Surrogate-model predictions for known or invented materials

When the neutral silver vacancy (VAg) in AgPSb in Pnma, #62 (Ag-rich) is calculated with ML-r2SCAN, the formation enthalpy is 0.39 eV. When the (102) surface of ordered FeGa$_{0.25}$Al$_{0.75}$ in Pmmm, #47 is calculated with ML-r2SCAN, the surface energy σ is 1.80 J m-2. When cubic MgS(100) covered by tetragonal WSi$_{2}$(001), lattice match 2 is calculated with ML-r²SCAN+rVV10 (remark: this method failed a lab check), the ideal work of separation (W$_{sep}$) is 0.71 J m-2. When BaSc$_{2}$Hf$_{2}$ in I4/mmm, #139 is calculated with ML-r2SCAN, the intraband plasma frequency is 2.56 eV. We ran ML-r2SCAN on Zr$_{2}$Rh$_{3}$P in P6$_{3}$/mmc, #194 and found that its estimated E$_{g}$ is 0.00 eV. We ran ML-r2SCAN on Hf$_{2}$Pd on InGaP$_{2}$(001) and found that its specific interface energy γ$_{i}$ is -0.23 J m-2. When selenium-site fluorine (FSe) in Na$_{2}$HfGeSe$_{4}$ in P2/m, #10 is calculated with ML-r²SCAN with HSE06 band edges (remark: further charges may be stable), the (0/-) acceptor level above the valence band is 1.13 eV. When Ce on Zn's site in BaZn2As2 in Pnma is calculated with ML-HSE06 (remark: further charges may be stable), the (+/0) donor level above the valence band is 0.65 eV. When CuVO$_{4}$ in Imma, #74 (at 300 K) is calculated with ML-r²SCAN+rVV10, the isotopically pure κ$_{ph}$ is 8.4 W/m-K. We ran ML-r2SCAN on the (110) surface of Mn$_{2}$MgO$_{6}$ in Ama2, #40 (from the bulk band edges) and found that its ionisation energy is 7.24 eV. We ran ML-r²SCAN with HSE06's shift on amorphous Si55Al31B14 oxynitride with 41% N (remark: a learned potential made the glass; this method failed a lab check) and found that its estimated optical band gap (Tauc) is 5.29 eV. When CsYVCl$_{6}$ in P312, #149 is calculated with ML-r²SCAN+U, the conduction-band effective mass is 6.4 m_e.